The numbers that follow are not calculations or measurements: all are machine-learned estimates of what the specified method would give. Some random noise has been added.

For Bi on the Se sublattice and the Pt interstitial on neighbouring sites in zinc-blende ZnSe, we find the ML-predicted HSE06 binding energy (separated minus paired, all defects neutral) to be 2.33 eV.
Our ML-predicted HSE06 estimate of the pairing energy (isolated neutral defects minus neutral pair, positive if bound) for the first-neighbour pair formed by Li at an interstitial site and Bi on a host lattice site in Si (Fd-3m) is 0.1 eV.
Applied to an extra vanadium atom between lattice sites held at a vacancy decorated with two B on adjacent substitutional sites in germanium (remark: all defects neutral), ML-predicted HSE06 gives the interstitial trapping energy as 4.6 eV.
Within the ML-predicted HSE06 approximation, the pair binding strength (energy by which the neutral pair lies below its separate neutral constituents) for the nearest-neighbour configuration of Mn at a site normally held by Ge and a monovacancy in germanium takes the value 1.4 eV.
